Machine-learning estimates, not calculations

We ran ML-HSE06 on Hf on Si's site next to interstitial Fe in alpha-quartz SiO2 (remark: shallow levels aren't counted) and found that its transition level above valence band (+2/+1) is 1.52 eV. We ran ML-predicted HSE06 on the nearest-neighbour configuration of Sc substituting for Zn and a single N atom replacing O in crystalline InGaZnO4, with Ga and Zn ordered in rows and found that its complex binding energy for total charge 0 is 0.55 eV. When a nearest-neighbor pair of a Fe atom at an interstitial site and W on the In site in bixbyite In2O3 (Ia-3) is calculated with ML-estimated HSE06 (remark: shallow levels aren't counted), the +5/+4 charge-state transition energy above the VBM is 1.22 eV. We ran surrogate HSE06 on the F_As-Ga_As pair in zinc-blende AlAs and found that its pair binding energy for a Fermi level at mid-gap is 1.3 eV. We ran ML-HSE06 on a single Fe atom replacing Al and one Cl atom in an interstitial position on neighbouring sites in corundum (Al2O3) (remark: shallow levels aren't counted) and found that its thermodynamic +1/0 level above the valence band is 2.85 eV. We ran estimated HSE06 on the 1NN complex of a single Ba atom replacing Mo with a single Mo vacancy in bulk 2H-MoS2 and found that its stabilization energy of the pair in Ba_Mo(-2) + v_Mo(-1) → Ba_Mo–v_Mo(-3) is 1.47 eV. We ran ML-predicted HSE06 on a complex of an As atom occupying a N site and Re in place of one Ga atom in wurtzite GaN and found that its defect-pair binding energy for As_N(0) + Re_Ga(+2) → As_N–Re_Ga(+2) is 0.53 eV. We ran ML-predicted HSE06 on Sn occupying one Ce site and Cl on the O sublattice on neighbouring sites in fluorite CeO2 (remark: shallow levels aren't counted) and found that its transition level below conduction band (+3/+1) is 2.91 eV. We ran ML-estimated HSE06 on a complex of arsenic at a nitrogen site and a vacant oxygen site in orthorhombic Si2N2O (remark: shallow levels aren't counted) and found that its E_C − ε(+1/0) is 4.9 eV. When Zn on Y's site next to interstitial K in bixbyite Y2O3 is calculated with ML-predicted HSE06 (remark: shallow levels aren't counted), the E(+2/+1) − E_VBM is 0.56 eV. We ran ML-estimated HSE06 on a complex of W in place of one Ge atom and an Y atom occupying a Ge site in quartz-type GeO2 and found that its complex binding energy with E_F at the conduction band's bottom is 0.44 eV. We ran surrogate HSE06 on the 1NN complex of substitutional W on the Hf site with the Ti_Zr substitutional defect in Hf0.5Zr0.5O2 in hafnia's polar orthorhombic form, with Hf and Zr in alternate (001) planes (remark: shallow levels aren't counted) and found that its E(+3/+2) − E_VBM is 0.31 eV. We ran estimated HSE06 on a nearest-neighbor pair of interstitial Na and substitutional As on the In sublattice in In0.5Ga0.5As, with In and Ga in alternate (001) planes (the real alloy is mostly random) and found that its stabilization energy of the pair in As_In(0) + Na_i(+1) → As_In–Na_i(+1) is 0.36 eV. When Li on Hf's site next to interstitial H in monoclinic HfO2 is calculated with ML-predicted HSE06, the complex binding energy, Li_Hf(0) + H_i(+1) → Li_Hf–H_i(+1) is 0.75 eV. We ran estimated HSE06 on C interstitial [-2] in Ga2O3 (β-phase) and found that its migration enthalpy is 1.6 eV. We ran ML-r2SCAN on the Nb interstitial in the +2 charge state in Ge (diamond-cubic) and found that its migration barrier is 1.53 eV.